Learned estimates of DFT results for known or invented materials

ML-r2SCAN run on tetragonal In2HfGe in P4/mmm, (0 0 1) surface finished: surface energy σ = 0.52 J m-2
ML-r2SCAN run on a-ZrO2 with an AgHf overlayer (remark: a learned potential made the glass) finished: W_sep (unrelaxed) = 2.68 J m-2
ML-r2SCAN run on orthorhombic Sn3Pd13Ni4 in Imma finished: enthalpy of formation = -0.23 eV per atom
ML-r2SCAN run on rhombohedral PtIr2Rh4 in R-3m, (02-21) surface finished: surface energy σ = 2.46 J m-2
ML-r2SCAN run on monoclinic Hf2PdCo in P21/m finished: estimated VBM–CBM gap = 0.00 eV
ML-r2SCAN run on trigonal U9Se4S8 in P3m1, (11-20) surface finished: surface energy σ = 0.83 J m-2
an ML model of a learned potential run on amorphous AlLaSiOx (Al:La:Si = 47:37:16) finished: mass density (ρ) = 4.29 g/cm3
ML-r2SCAN run on orthorhombic Ta5N3 in Cmc21, (1 0 0) surface finished: E_vac − E_F = 4.04 eV
ML-r2SCAN run on monoclinic Sn4Pd2Mo3 in C2/m finished: unscreened plasma frequency = 2.56 eV
ML-r2SCAN run on CaZrTi2O7 in C2 finished: valence-band hole effective mass = 2.69 m0
ML-r2SCAN+U, with HSE06's ε∞ run on monoclinic V4CoZnO12 in C2 finished: ε_s = 9.0
ML-r2SCAN run on hexagonal Os6MnTc in P-6m2 finished: unscreened plasma frequency = 4.99 eV